Machine-learning estimates, not calculations

| crystal | functional | remark | W_sep [J/m^2] |
|---|---|---|---|
| tetragonal Sn(110)/cubic HoTl(100) interface | ML-estimated r²SCAN+rVV10 | - | 2.37 |
| Sc(0001)/GaN(101̄0) | ML-estimated r²SCAN+rVV10 | this method failed its lab check | 3.14 |
| hexagonal Mo₂GaC(101̄0)/cubic Cu₃TaS₄(110) interface | ML-estimated r²SCAN+rVV10 | this method failed a lab check: work of separation | 0.99 |
| fcc Au(111)/orthorhombic FeAl₃Si₂(001) interface | ML-estimated r²SCAN+rVV10 | - | 3.19 |